Surrogate-model predictions

compound; theory; remark; result
Pm-3m Ti3AlN(110) on P42/mnm V8N(110); ML-predicted r2SCAN+rVV10; -; work of interfacial separation 4.99 J m⁻²
cubic Ar(110) deposited on rhombohedral GeSb2Te4(0001); ML-predicted r2SCAN+rVV10; -; work of interfacial separation 0.13 J m⁻²
cubic CaSe(100) deposited on stannite Cu2CdSnTe4(001); ML-predicted r2SCAN+rVV10; -; work of interfacial separation 0.61 J m⁻²
rock-salt LaBi(100) deposited on hexagonal Nb3Se4(10-10); ML-predicted r2SCAN+rVV10; -; work of interfacial separation 1.12 J m⁻²
I4/m Ba2CaWO6(110) on P3121 BaZnO2(01-12); ML-predicted r2SCAN+rVV10; -; work of interfacial separation 1.37 J m⁻²
I41/a CaMoO4(001) on Pm-3m CsPbF3(100); ML-predicted r2SCAN+rVV10; -; work of interfacial separation 0.39 J m⁻²
cubic Ni3Ge(100) deposited on cubic ZrRu(100); ML-predicted r2SCAN+rVV10; -; work of interfacial separation 4.86 J m⁻²
rock-salt LaBi(100) deposited on tetragonal CdZnTe2(100) [zincblende (110)]; ML-predicted r2SCAN+rVV10; this method failed a lab check: work of separation; work of interfacial separation 0.53 J m⁻²
Pnma TiB(101) on Pnma ThSe2(001); ML-predicted r2SCAN+rVV10; this method failed a lab check: work of separation; work of interfacial separation 2.37 J m⁻²
fcc Ac(100) deposited on cubic KTaO3(100); ML-predicted r2SCAN+rVV10; this method failed a lab check: work of separation; work of interfacial separation 0.71 J m⁻²
β-W(100) deposited on hexagonal YCu5(10-10); ML-predicted r2SCAN+rVV10; -; work of interfacial separation 3.79 J m⁻²
P6/mmm YSi2(10-10) on I-4 Ni3P(110); ML-predicted r2SCAN+rVV10; -; work of interfacial separation 2.64 J m⁻²
cubic AlAs(111)A deposited on trigonal Pr2O3(0001); ML-predicted r2SCAN+rVV10; -; work of interfacial separation 1.77 J m⁻²
Al(111) on top of HfSiO4(100); ML-predicted r2SCAN+rVV10; this method failed a lab check: a work of adhesion's change between two substrates; work of separation (WoS) 0.77 J m⁻²
cubic FeNi3(110) deposited on orthorhombic BaMgF4(010); ML-predicted r2SCAN+rVV10; this method failed a lab check: work of separation; work of interfacial separation 0.6 J m⁻²
P63/mmc Nd(0001) on Pnma Ni2Si(001); ML-predicted r2SCAN+rVV10; -; work of interfacial separation 3.46 J m⁻²
cubic TaN(100) deposited on cubic TmMg(110); ML-predicted r2SCAN+rVV10; -; work of interfacial separation 2.8 J m⁻²
P4/mmm Ba2Nb5O9(001) on F-43m YPtSb(100); ML-predicted r2SCAN+rVV10; this method failed a lab check: work of separation; work of interfacial separation 1.01 J m⁻²
Pm-3m YMg(110) on P6/mmm SrAg5(11-21); ML-predicted r2SCAN+rVV10; -; work of interfacial separation 1.9 J m⁻²
tetragonal ZnSiAs2(110) deposited on monoclinic Cu2SnS3(010); ML-predicted r2SCAN+rVV10; -; work of interfacial separation 1.65 J m⁻²
orthorhombic Zr3AlN(021) deposited on rutile CoF2(100); ML-predicted r2SCAN+rVV10; this method failed a lab check: work of separation; work of interfacial separation 2.67 J m⁻²
L10 MnPt(101) deposited on cubic SrTl(100); ML-predicted r2SCAN+rVV10; -; work of interfacial separation 2.09 J m⁻²
hexagonal C(0001) deposited on rhombohedral CaCN2(11-20); ML-predicted r2SCAN+rVV10; this method failed a lab check: work of separation; work of interfacial separation 0.33 J m⁻²
fcc Au(111) deposited on hexagonal FeSn(20-21); ML-predicted r2SCAN+rVV10; -; work of interfacial separation 2.24 J m⁻²